Crystal	Symmetry	Method	Intrinsic resistivity at 300 K [micro-ohm cm]
CaPd$_{2}$Sn$_{2}$	I4/mmm	ML-r2SCAN	22.5
BaMgIn$_{3}$	I$\bar{4}$m2	ML-PBEsol	21.3
La$_{2}$Pt$_{3}$Ga$_{6}$	P$\bar{6}$2m	ML-PBEsol	53
LaNiIn	P$\bar{6}$2m	ML-r2SCAN	91
Ni$_{2}$Rh$_{2}$Zn	C2/m	ML-r2SCAN	19.6
Ti3CoZn	P21/m	ML-PBEsol + SOC	129
Rh$_{3}$Se$_{2}$	C2/c	ML-r2SCAN	69
SnGe3	P1	ML-r2SCAN	38.7
Zr$_{2}$GeSi	Amm2	ML-r2SCAN	21.2
Al$_{3}$Ga$_{3}$Fe$_{7}$Ag$_{2}$	P2/m	ML-r2SCAN	32.3
LaPdHg$_{2}$	P4/nmm	ML-r2SCAN	49
LaYAg$_{2}$Sb$_{4}$	P4mm	ML-r2SCAN	23.6
Ho$_{2}$Fe$_{3}$Si$_{6}$Ni$_{4}$Ir	P3m1	ML-r2SCAN	46.1
V$_{2}$B$_{3}$	Cmcm	ML-PBEsol	11.8
GaY3N2	P63/mmc	ML-PBEsol	49
Y$_{2}$Cu$_{2}$Sn	P4/mbm	ML-r2SCAN	40.6
SrZnSn$_{5}$	R3m	ML-PBEsol	46.1
PdSbS	P2$_{1}$3	ML-PBEsol + SOC	51
La2TiRh3Be12	P6/mmm	ML-r2SCAN	27.9
ZrSn3	Pm-3m	ML-PBEsol + SOC	27.6
La9Cu2Sb14Se4	I-43d	ML-r2SCAN	83
Ni2InTe	Pbcm	ML-r2SCAN	21.2
MnCrSi4Ge4	P-3m1	ML-r2SCAN	51
germanium telluride (GeTe)	Fm$\bar{3}$m	ML-PBEsol + SOC	37.8
LuPtHg	P$\bar{6}$2m	ML-PBEsol	37.6
TbOsGa$_{3}$	Pm$\bar{3}$m	ML-r2SCAN	46.3
Cr$_{2}$InGeC	P2$_{1}$/m	ML-r2SCAN	65
SnHfAlB$_{6}$	P6mm	ML-r2SCAN	9.2
platinum disulfide (PtS$_{2}$)	P4$_{2}$/mnm	ML-PBEsol + SOC	26.4
Sc4Bi3As	Cmmm	ML-r2SCAN	27.9
Cu$_{3}$Pt$_{2}$Al$_{2}$	C2/m	ML-PBEsol	7.2
LaB$_{2}$C$_{2}$	P2$_{1}$/m	ML-r2SCAN	25.0